Machine-learning estimates, not calculations

theta-Al2O3 [C2/m], vacancy–C defect pair (V(O)–C(Al)); surrogate HSE (remark: shallow levels aren't counted); transition level above valence band (0/-1) 4.87 eV
m-ZrO2, Cr–Cl defect pair (Cr(i)–Cl(O)); estimated HSE (remark: shallow levels aren't counted); transition level above valence band (+6/+5) 0.08 eV
CuAu-I ordered In0.5Ga0.5As, vacancy–Al defect pair (V(Ga)–Al(Ga)), ordered alloy phase; ML-estimated HSE (remark: shallow levels aren't counted); transition level above valence band (-1/-2) 0.31 eV
monoclinic HfO2, Ti–Be defect pair (Ti(Hf)–Be(Hf)); ML-predicted HSE (remark: shallow levels aren't counted); transition level above valence band (-3/-4) 5.64 eV
4H-SiC [P63mc], Ga on C's site next to N on Si's site; ML-estimated HSE (remark: shallow levels aren't counted); transition level above valence band (-1/-2) 3.09 eV
zinc-blende CdTe [F-43m], Pt(i) migration, charge state 0; estimated r²SCAN; migration barrier 0.68 eV
zinc-blende BAs [F-43m], migration of the Zr(B)–V(B) pair, charge state 0; estimated HSE; migration barrier 4.25 eV
w-AlN, Sc–Be defect pair (Sc(Al)–Be(Al)); ML-predicted HSE; binding energy (positive if they attract) (Be_Al(0) + Sc_Al(0) → Be_Al–Sc_Al(0)) 0.12 eV
wurtzite GaN [P6_3mc], Cu–Mg defect pair (Cu(i)–Mg(Ga)); ML-HSE; binding energy (positive if they attract) (between neutral defects) 3.95 eV
wurtzite ZnO [P6_3mc], Pd(i) migration, charge state +3; ML-estimated HSE; migration barrier 0.94 eV
beta-Si3N4, C–Ga defect pair (C(i)–Ga(N)); estimated HSE; binding energy (positive if they attract) (Ga_N(-2) + C_i(-2) → Ga_N–C_i(-4)) -0.62 eV
c-BN, Ti–Mg defect pair (Ti(B)–Mg(B)); ML-estimated HSE (remark: shallow levels aren't counted); transition level above valence band (-1/-2) 5.72 eV